Output of a DFT surrogate for known or invented materials (not first-principles results)

orthorhombic Al₄NP₃ [Amm2] by ML-r²SCANh → formation enthalpy -0.81 eV atom⁻¹
hexagonal Au₂Al₃O₆ [P6̄2m] by ML-DFT-r2SCAN → formation enthalpy -2.16 eV atom⁻¹